1. Cs3Cd2Cl7 in I4/mmm: ML-HSE06 predicted least direct gap 4.3 eV
2. Na5TlCo2Ti2V6O24 in C2: ML-r²SCAN net moment 0.09 μB/atom
3. Sr4CoIr in Pmmm: ML-r²SCAN cohesive energy with spin-orbit coupling 3.0 eV/atom
4. Sr2Ge3O8 in C2/m, 300 K: ML-r²SCAN median free path (heat carriers) 37 nm
5. Ca2C12HF in P-6m2: ML-r²SCAN+U vibrational free energy (50 K) 146 meV/atom
6. CsAuF5 in C2/c: ML-r²SCAN+rVV10 shifted to the HSE06 gap onset of direct absorption at 1 per μm 2.5 eV
7. YRh5Sb2 in Immm: ML-r²SCAN universal anisotropy index 0.7
8. RaCaYCu2P2Te in R3m: ML-r²SCAN net moment 0.00 μB/atom
9. BaSr3Ti4O12 in I4mm, Pb at the Ti position: ML-r²SCAN, against HSE06's band edges defect's deepest level, from the nearer band edge 0.6 eV
10. C2H8B2F6LiBrO in Cmcm: ML-r²SCAN+rVV10 shifted to the HSE06 gap predicted onset above band gap 0.23 eV
11. Au8Ga2Si in C2/m: ML-r²SCAN interband ε2 (2 eV) 20
12. Ba4Te3S in Pmmm: ML-r²SCAN + SOC r2SCAN gap with the coupling 1.7 eV
13. Ca3C3Se in P-6m2: ML-r²SCAN distance to the next conduction band 0.2 eV
14. NaIn6 in P4/nbm: ML-r²SCAN states at Fermi level 0.35 per eV per atom
15. Zr4C3O in R-3m: ML-r²SCAN highest phonon frequency 658 cm-1
16. Y2(CN2)3 (yttrium carbodiimide) in C2/m: ML-r²SCAN vibrational free energy (200 K) 101 meV/atom